## F-43m CdSe(100) on Fd-3m Ca2Ta2O7(110)
ML-r²SCAN+rVV10 with HSE06 band edges results
Ev(CdSe) - Ev(Ca2Ta2O7): 0.81 eV

## monoclinic Ni8CuAg6 (C2/m, #12)
ML-r2SCAN results
enthalpy of formation: 0.17 eV per atom

## tetragonal CdGeAs2(101)/cubic InP(110) junction
ML-r²SCAN+rVV10 with HSE06 band edges results
Ev(CdGeAs2) - Ev(InP): 0.62 eV

## tetragonal Hf2Si(001)/cubic Xe(100) interface
ML-r²SCAN+rVV10 results
remark: this method failed a lab check
interfacial work of separation: 0.20 J/m²

## KNd2CuS4 (Cmcm)
ML-HSE06 results
optical dielectric constant: 5.48

## Y4PdPSe2 (P2/m)
ML-HSE06 results
predicted energy band gap: 0.00 eV

## LiUO2(NbO4)·4H2O (P4/n)
ML-r²SCAN+rVV10 results
remark: without LO-TO splitting
highest optical phonon frequency at Γ: 3727 cm^-1

## trigonal Mn2CuNi5Al4 (P-3m1, #164)
ML-r2SCAN results
predicted energy band gap: 0.00 eV

## tetragonal ScCoGa5 (P4/mmm, #123)
ML-r2SCAN results
enthalpy of formation: -0.43 eV per atom

## amorphous GaYTaON (15.1 at.% Ga, 13.6 at.% Y, 10.1 at.% Ta, 47.1 at.% O and 14.1 at.% N)
ML-r2SCAN results
remark: a learned potential made the glass
predicted energy gap including band tails: 3.10 eV

## cubic Ce2Pt2O7 (Fd-3m, #227)
ML-r2SCAN results
unscreened plasma frequency: 0.97 eV

## amorphous La65Ta18Mg13Mo4 oxide
ML-r2SCAN results
remark: a learned potential made the glass
dielectric constant κ (static): 23.5

## cubic Cd2Si3O8 (P4332, #212)
ML-r2SCAN results
remark: without LO-TO splitting
highest optical phonon frequency at Γ: 942 cm^-1

## interface of Al0.4375In0.5625P with In0.0625Al0.8125Ga0.125P, coherently strained to (001)-oriented GaP
ML-HSE06 + SOC results
remark: this method failed a lab check
Ev(In0.5625Al0.4375P) - Ev(In0.0625Al0.8125Ga0.125P): 0.39 eV

## amorphous ZrSiON (18.5 at.% Zr, 15.8 at.% Si, 59.8 at.% O and 5.9 at.% N)
ML-r²SCAN+rVV10 results
remark: a learned potential made the glass
ΔE_form: -3.12 eV per atom

## trigonal Ir3Ag5 (P-31m, #162)
ML-r2SCAN results
predicted energy band gap: 0.00 eV

## monoclinic La2SiO5 (C2/c, #15), N replacing O (N_O), Δμ at the growth limit of lowest defect ΔHf
ML-r²SCAN with HSE06 band edges results
remark: further charges may be stable
formation energy with the Fermi level at midgap: 1.50 eV

## orthorhombic ordered In0.5Ga0.5BiTeS (P2221, #17)
ML-HSEsol results
predicted energy band gap: 0.65 eV

## tetragonal BaSe2Ru2O6 (P4/mmm, #123), (101) surface plane
ML-r2SCAN results
E_vac − EF: 4.30 eV

## Zr5RuRh4 (P4/mmm), (104) surface
ML-RPBE results
Ead of O using RPBE: -2.19 eV

## orthorhombic Ga14SiMoRu2 (Pma2, #28)
ML-r2SCAN results
unscreened plasma frequency: 2.60 eV

## AgMg2AlS4 (I-42m), neutral S vacancy, S-rich
ML-r2SCAN results
E_form: 3.72 eV

## 6H-Ba4Ta2O9 (P63/m, #176), Cl replacing O (Cl_O)
ML-r²SCAN with HSE06 band edges results
remark: further charges may be stable
(0/+1) defect level above the top of the valence band: 4.35 eV

## Ca2GeO4 (Pnma), Ca migration by the vacancy mechanism, charge: 2, path: the easiest
ML-HSE06 on a learned potential's paths results
activation energy for migration: 0.89 eV